Estimates, from a fitted model

Columns: ML-estimated lattice constant a [Å]; ML-estimated θ_D [kelvin]; ML-estimated thermal conductivity [W/(m K)]; ML-estimated incompressibility [GPa]; ML-estimated fusion temperature [K]
Li0.19Ag0.81O [I41/a] = 6.6, 261, 2.5, 81, 949
BaNi2Al9 intermetallic [#191] = 8.1, 433, 43, 79, 1374
CoPd2.95Ni0.05 intermetallic [#225] = 4.17, 318, 69, 186, 1564
ZrCe4Hg intermetallic [#216] = 9.5, 140, 1.8, 38.0, 941
ScCr2 intermetallic [#227] = 6.7, 422, 24, 133, 1746
gadolinium magnesium silver arsenide GdMgAgAs2 [#164] = 4.35, 260, 1.7, 60, 1485
Ta0.2Mo0.8B2 [P6/mmm] = 3.04, 693, 47, 291, 2635
Eu4Si2Se3O7 [#141] = 6.9, 325, 3.2, 107, 1740
Rb3CoC4H6F [R-3c] = 9.8, 247, 1.1, 20.2, 656
LiTePH8O10 [#85] = 8.0, 389, 1.3, 31.3, 632
Ir0.38Ru0.62 intermetallic [#194] = 2.80, 481, 90, 324, 2532
CrGaRh [P-62m] = 4.57, 350, 9, 171, 1562
SrCo2Be9 intermetallic [#191] = 7.2, 660, 35, 107, 1636
SrCr2P2 [I4/mmm] = 3.79, 345, 18, 71, 1703
PrNbAsO [#129] = 3.90, 302, 4.1, 115, 2012
scandium iron oxide Sc3FeO6 [#148] = 8.6, 632, 8.0, 189, 2212
RbDySe2 [P63/mmc] = 4.18, 219, 2.0, 39.4, 1708
strontium barium lanthanum selenide Sr0.95Ba0.05La2Se4 [#220] = 9.8, 232, 1.2, 61, 1892
BaCaSbF [#129] = 4.71, 235, 1.6, 39.1, 1525
NaAg3GeO4 [#88] = 8.5, 219, 1.1, 67, 1000
LuMn5 intermetallic [#216] = 7.2, 340, 5.6, 98, 1501
samarium aluminum germanide Sm2AlGe2 [#127] = 7.5, 314, 11, 81, 1652
Mn3Cu0.25Pd0.75N0.92 [Pm-3m] = 3.95, 384, 10, 132, 1413
cubic KRb2YF6 = 8.9, 265, 1.6, 32.1, 1281
AgCa4ClO4 [P4/n] = 7.8, 376, 2.3, 76, 1705
SmCu0.52In1.48 intermetallic [#194] = 5.14, 250, 15, 64, 1333
RhNiAg2 intermetallic [#123] = 3.24, 276, 48, 150, 1330
Fe3Sb4(OF)6 [I-43m] = 9.4, 307, 1.7, 63, 1040
strontium erbium tantalum oxide Sr2ErTaO6 [#225] = 7.1, 427, 2.7, 151, 2861
sodium titanium iron oxide Na0.88Ti3.32Fe0.68O8 [#87] = 8.1, 557, 2.4, 146, 1646
RbNaO [I4/mmm] = 4.29, 264, 1.7, 35.0, 959
Cu2Hg2SeF6 [#227] = 10.1, 195, 0.68, 60, 790